{"compound": "SnSi glass (atomic ratio Sn:Si = 32:68)", "method": "ML-r2SCAN with HSE06's shift", "remark": "a learned potential made the glass; this method failed a lab check", "estimated Tauc optical gap [eV]": 0.8}
{"compound": "SbSeS glass (atomic ratio Sb:Se:S = 22:47:31)", "method": "ML-r2SCAN with HSE06's shift", "remark": "a learned potential made the glass; this method failed a lab check", "estimated Tauc optical gap [eV]": 1.4}
{"compound": "amorphous Hf80Nb14Si6 oxide", "method": "ML-r2SCAN with HSE06's shift", "remark": "a learned potential made the glass; this method failed a lab check", "estimated Tauc optical gap [eV]": 4.5}
{"compound": "GeTeSe glass (atomic ratio Ge:Te:Se = 10:81:9)", "method": "ML-r2SCAN with HSE06's shift", "remark": "a learned potential made the glass; this method failed a lab check", "estimated Tauc optical gap [eV]": 0.6}
{"compound": "Si–Mg–Ca–O–N glass (21.7 at.% Si, 16.6 at.% Mg, 4.3 at.% Ca, 43.6 at.% O and 13.8 at.% N)", "method": "ML-r2SCAN with HSE06's shift", "remark": "a learned potential made the glass; this method failed a lab check", "estimated Tauc optical gap [eV]": 5.2}
{"compound": "GaAsSb glass (atomic ratio Ga:As:Sb = 19:41:40)", "method": "ML-r2SCAN with HSE06's shift", "remark": "a learned potential made the glass; this method failed a lab check", "estimated Tauc optical gap [eV]": 0.5}
{"compound": "amorphous Ge52Si48 oxide", "method": "ML-r2SCAN with HSE06's shift", "remark": "a learned potential made the glass; this method failed a lab check", "estimated Tauc optical gap [eV]": 5.5}
{"compound": "Nb–Na–O glass (21.2 at.% Nb, 17.3 at.% Na and 61.5 at.% O)", "method": "ML-r2SCAN with HSE06's shift", "remark": "a learned potential made the glass; this method failed a lab check", "estimated Tauc optical gap [eV]": 4.4}
{"compound": "Si–Ge–O glass (20 at.% Si, 13.3 at.% Ge and 66.7 at.% O)", "method": "ML-r2SCAN with HSE06's shift", "remark": "a learned potential made the glass; this method failed a lab check", "estimated Tauc optical gap [eV]": 5.8}
{"compound": "amorphous Si59Y41 oxynitride with 26% N", "method": "ML-r2SCAN with HSE06's shift", "remark": "a learned potential made the glass; this method failed a lab check", "estimated Tauc optical gap [eV]": 4.9}
{"compound": "GaGeSe glass (atomic ratio Ga:Ge:Se = 16:27:57)", "method": "ML-r2SCAN with HSE06's shift", "remark": "a learned potential made the glass; this method failed a lab check", "estimated Tauc optical gap [eV]": 1.4}
{"compound": "Nb–Al–O glass (22.1 at.% Nb, 9 at.% Al and 68.8 at.% O)", "method": "ML-r2SCAN with HSE06's shift", "remark": "a learned potential made the glass; this method failed a lab check", "estimated Tauc optical gap [eV]": 4.3}
{"compound": "Zr–La–Ba–Ge–O glass (19.6 at.% Zr, 12.4 at.% La, 2.9 at.% Ba, 1.5 at.% Ge and 63.6 at.% O)", "method": "ML-r2SCAN with HSE06's shift", "remark": "a learned potential made the glass; this method failed a lab check", "estimated Tauc optical gap [eV]": 5.2}
{"compound": "Al–Zr–Y–Nb–O glass (13.5 at.% Al, 10 at.% Zr, 6 at.% Y, 6 at.% Nb and 64.4 at.% O)", "method": "ML-r2SCAN with HSE06's shift", "remark": "a learned potential made the glass; this method failed a lab check", "estimated Tauc optical gap [eV]": 4.6}
{"compound": "Zr–Sc–Si–Li–O glass (11.3 at.% Zr, 10.5 at.% Sc, 9.4 at.% Si, 7.8 at.% Li and 61 at.% O)", "method": "ML-r2SCAN with HSE06's shift", "remark": "a learned potential made the glass; this method failed a lab check", "estimated Tauc optical gap [eV]": 5.5}
{"compound": "GaSiSeS glass (atomic ratio Ga:Si:Se:S = 33:8:34:25)", "method": "ML-r2SCAN with HSE06's shift", "remark": "a learned potential made the glass; this method failed a lab check", "estimated Tauc optical gap [eV]": 2.1}